Compound; Symmetry; System; Method; Remark; Result
LaGaO₃/NaNbO₃, pseudomorphic on LaSc₀.₂₅In₀.₇₅O₃(001); -; -; an ML model of a dielectric-dependent hybrid + spin-orbit coupling; this method failed a lab check; valence-band offset (LaGaO₃ minus NaNbO₃) -0.2 eV
Ge1 Ir1 Os1; #189; (213̄1) surface; ML-r²SCAN; -; surface energy per unit area 1.9 J/m²
Lu1 O3 Pr1; #167; -; ML-r²SCAN; -; high-frequency dielectric constant 4.4
Pd1 Pt2 Y3; #164; -; ML-r²SCAN; -; plasma frequency ω_p 5.7 eV
Sr4Sm4Ga3AlO16; P4mm; Sr vacancy, in the growth that favours it most; ML-r2SCAN with HSE06 band edges; further charges may be stable; defect formation energy with E_F halfway between the VBM and CBM 0.8 eV
Lu1 O8 V2 Y1; #119; O vacancy defect, growth conditions most conducive to defect formation; ML-r2SCAN with HSE06 band edges; further charges may be stable; defect formation energy with E_F halfway between the VBM and CBM 0.5 eV
monolayer PdS2 on Ir(100); -; -; ML-r2SCAN+rVV10 with HSE06 band edges; this method failed a lab check; Schottky barrier Φ_n 0.7 eV
Ce2Ni4Zn3; Cmce; -; ML-r²SCAN; -; formation enthalpy -0.3 eV per atom
rhombohedral Zr₃O(0001)/tetragonal Sr₃Ti₂O₇(001) stack; -; -; ML-r2SCAN+rVV10 with HSE06 band edges; this method failed a lab check; Schottky barrier Φ_n 0.0 eV
β-Al₀.₅In₀.₂₅Ga₁.₂₅O₃/β-In₀.₅Al₀.₅GaO₃, pseudomorphic on β-Al₀.₂₅Ga₁.₇₅O₃(2̄01); -; -; an ML model of a dielectric-dependent hybrid + spin-orbit coupling; this method failed a lab check; conduction-band offset (β-Al₀.₅In₀.₅GaO₃ minus β-Al₀.₅In₀.₂₅Ga₁.₂₅O₃) -0.2 eV
Mo5 Se4; #87; (310) surface; ML-PBEsol; -; work function φ 4.2 eV
Pd8Pt2Sn; C2/m; -; ML-r²SCAN; -; bulk modulus B 192 GPa
AlRh/SiO₂ stack; -; -; ML-r²SCAN; "a learned potential made the glass; this method failed a lab check"; effective work function of the metal on the dielectric 4.2 eV
Cl10 Ir1 Ta6; #2; -; ML-r²SCAN; -; predicted electronic band gap 0.4 eV
Cs2Am2S7O; P4/nbm; -; ML-r2SCAN+rVV10; -; formation enthalpy -1.5 eV per atom
Ca2PtRuO6; C2/m; at 300 K; ML-r²SCAN; -; monoisotopic lattice thermal conductivity 13 W/(m K)
Ba2 Mn1 Ni1 Rh4 Sb4; #71; -; ML-r²SCAN; -; electrical resistivity at 300 K 70 μΩ-cm
Ca1 Pd1 S2; #63; -; ML-r²SCAN; -; average LTC at 300 K excluding isotope scattering, from r2SCAN Boltzmann transport calculations 3.2 W/(m K)
S4 Sn1 Te1; #12; -; ML-r2SCAN+rVV10; -; hole effective mass m_p* 0.6 mₑ
Al₀.₈₁₂₅In₀.₁₈₇₅Sb/Ga₀.₈₇₅Al₀.₁₂₅Sb, pseudomorphic on InAs(110); -; -; ML-HSE06 + spin-orbit coupling; this method failed a lab check; valence-band offset (In₀.₁₈₇₅Al₀.₈₁₂₅Sb minus Al₀.₁₂₅Ga₀.₈₇₅Sb) -0.2 eV
collinsite (Ca₂Mg(PO₄)₂·2H₂O); -; (001) surface, from the bulk band edges; ML-r²SCAN; -; valence band maximum below the vacuum level 7.3 eV
Dy2 Ru2 Sn1; #71; -; ML-r²SCAN; 4f levels left out; predicted electronic band gap 0.0 eV
Cu14 Hf3 O14 Sr1; #14; Hf vacancy defect; an ML model of the study of a defect (r2SCAN, against HSE06's band edges); further charges may be stable; defect formation energy at mid-gap under the most favorable growth conditions 1.8 eV
Si(111) with a W₂B overlayer, with Au segregated at the interface; -; -; ML-r2SCAN with HSE06 band edges; this method failed a lab check; Schottky barrier Φ_n 0.6 eV
Cr1 F8 Np2; #194; -; ML-r2SCAN and HSE06; -; high-frequency dielectric constant 2.7
Al1 Si2 Zn1; #123; (110) surface; ML-r²SCAN; -; work function φ 4.4 eV
LiAgCdSnSe4; Pc; -; ML-GW (G0W0 from r2SCAN); -; predicted electronic band gap 1.9 eV
Bi3 In6 La5 Sc10; #140; -; ML-r²SCAN; -; plasma frequency ω_p 1.4 eV
S2 Te1; #216; H interstitial defect, growth conditions most conducive to defect formation; ML-r2SCAN+rVV10 with HSE06 band edges; further charges may be stable; defect formation energy with E_F halfway between the VBM and CBM 0.8 eV
Bi2 O15 Ti6 V1; #63; -; ML-PBEsol+U; -; static k value 35
PTiMn6; P63/mmc; -; ML-r²SCAN; -; predicted electronic band gap 0.0 eV
AlAsS4; P222; -; ML-r2SCAN and r2SCAN+rVV10; -; static k value 5.3